Estimated by a model fitted to DFT

Crystal; Theory; Remark; Ideal work of separation (W_sep) [J/m²]
Fm-3m ZrN(100) on P42/mnm ZnF2(100); ML-predicted r2SCAN+rVV10; this method failed a lab check: work of separation; 1.88
NdZn(111) (Pm3̄m)/germanium(111) (Fd3̄m) junction; ML-predicted r2SCAN+rVV10; this method failed a lab check: work of separation; 2.35